Task: estimate the ML-r²SCAN result for tetragonal SrGa2AlSn (I4mm, No. 107).
Answer: lowest plasmon excitation energy 13 eV

Task: estimate the ML-r²SCAN result for tetragonal Mn5Fe8Ag14Pt35 (I4/mmm, No. 139).
Answer: abs((N_↑ − N_↓)/(N_↑ + N_↓)) at E_F 4 %